tetragonal AlGaAs$_{2}$(112) [zincblende (110)] with an orthorhombic NdGaO$_{3}$(100) overlayer, lattice match 2 by ML-r2SCAN+rVV10 with HSE06 band edges (remark: 4f levels left out) => hole barrier from the film into the substrate -3.65 eV